Estimated by a model fitted to DFT

alpha-Al2O3, defect pair of zinc on the aluminum site and phosphorus on the oxygen site | surrogate HSE06 | binding energy (positive if they attract) (P_O(+5) + Zn_Al(+1) → P_O–Zn_Al(+6)): 2.22 eV
cuprite (Cu2O), defect pair of fluorine in an interstitial position and tungsten on the copper site | ML-estimated HSE06 | binding energy (positive if they attract) (Fermi level at mid-gap): 0.87 eV
monoclinic ZrO2 in P21/c, Al on Zr's site next to Zn on Zr's site | ML-HSE06 | binding energy (positive if they attract) (Al_Zr(+1) + Zn_Zr(+1) → Al_Zr–Zn_Zr(+2)): 1.01 eV
beta-Ga2O3 in C2/m, defect pair of carbon in an interstitial position and magnesium on the gallium site | surrogate HSE06 (remark: shallow levels aren't counted) | transition level above valence band (+2/+1): 0.36 eV
bulk 2H-WS2 in P63/mmc, interstitial bromine diffusion, singly positive | ML-predicted HSE06 | migration barrier: 0.63 eV
GeO2 in P42/mnm, Fe migration by the vacancy mechanism, rutile, on Ge's site, paired with a vacancy of Ge, charge -4 | ML-predicted r2SCAN | migration barrier: 2.64 eV
monoclinic ordered Hf0.5Zr0.5O2 in Pc, defect pair of iron on the hafnium site and fluorine on the oxygen site, ordered alloy phase | ML-HSE06 | binding energy (positive if they attract) (F_O(+1) + Fe_Hf(-2) → F_O–Fe_Hf(-1)): 0.65 eV
antiferrodistortive SrTiO3, defect pair of silicon on the strontium site and hafnium on the strontium site | surrogate HSE06 (remark: shallow levels aren't counted) | transition level above valence band (+4/+2): 3.01 eV
hexagonal La2O3 in P-3m1, oxygen-vacancy-assisted migration of oxygen-site chlorine, triply positive | surrogate r2SCAN | migration barrier: 1.38 eV
m-HfO2, defect pair of beryllium on the hafnium site and silver on the hafnium site | surrogate HSE06 | binding energy (positive if they attract) (Ag_Hf(-1) + Be_Hf(-1) → Ag_Hf–Be_Hf(-2)): 1.28 eV
4H-SiC, defect pair of fluorine in an interstitial position and arsenic on the carbon site | ML-HSE06 (remark: shallow levels aren't counted) | transition level above valence band (+2/0): 0.44 eV
hafnon (HfSiO4), defect pair of selenium on the oxygen site and indium on the hafnium site | estimated HSE06 | binding energy (positive if they attract) (In_Hf(-1) + Se_O(-2) → In_Hf–Se_O(-3)): 0.02 eV
diamond-cubic Ge in Fd-3m, interstitial Ge next to interstitial Li | ML-predicted HSE06 | binding energy (positive if they attract) (Ge_i(+2) + Li_i(+1) → Ge_i–Li_i(+3)): -0.21 eV
2H-MoS2 in P63/mmc, B on Mo's site next to P on Mo's site | surrogate HSE06 | binding energy (positive if they attract) (between neutral defects): 0.63 eV
GaN, defect pair of carbon in an interstitial position and carbon on the gallium site | ML-predicted HSE06 (remark: shallow levels aren't counted) | transition level above valence band (+2/+1): 1.22 eV
cubic Sc2O3 in Ia-3, defect pair of titanium on the scandium site and arsenic on the oxygen site | surrogate HSE06 (remark: shallow levels aren't counted) | transition level above valence band (+2/0): 2.3 eV